Values estimated by a neural network for known or invented materials (not simulated directly)

We ran ML-r²SCAN+rVV10 on 1L Sb$_{2}$Te$_{3}$ contacted by Os (0001) and found that its unrelaxed work of separation W$_{sep}$ is 2.02 J/m².

We ran ML-r2SCAN meta-GGA on the a-SiO$_{2}$/a-HfO$_{2}$ interface with Gd–Zr oxide interlayer (cation ratio 75:25) (remark: a learned potential made the glass; this method failed a lab check; the HfO2 is largely crystalline) and found that its threshold voltage shift is -0.352 V.

When TaB$_{2}$ (10-11) (P6/mmm)/SrMg$_{2}$Bi$_{2}$ (0001) (P-3m1) is calculated with ML-r²SCAN+rVV10 with HSE06 band edges (remark: this method failed a lab check), the n-type barrier height is 0.56 eV.

We ran ML-r²SCAN+rVV10 on Sb2Te3 in R-3m and found that its average linear thermal expansivity at T = 300 K is 15.4 ×10⁻⁶ K⁻¹.

When a (104) slab of Ag$_{3}$PdAu$_{4}$ in P4/mmm is calculated with ML-r2SCAN meta-GGA, the adsorption energy of OOH calculated with the r²SCAN functional is 4.04 eV.

We ran ML-r2SCAN meta-GGA on the (10-1) surface of Ca13Ni14 in C2/m and found that its work function φ is 2.71 eV.

When interstitial Ga in Ca2Ga2S5 in P-421m (in the growth that favours it most) is calculated with ML-r²SCAN+rVV10 with HSE06 band edges (remark: further charges may be stable), the defect formation enthalpy with the Fermi energy at midgap is 1.56 eV.

When a (100) slab of Sr$_{3}$Hf$_{2}$O$_{7}$ in Fmm2 is calculated with ML-r2SCAN meta-GGA, the γ$_{surf}$ is 0.97 J/m².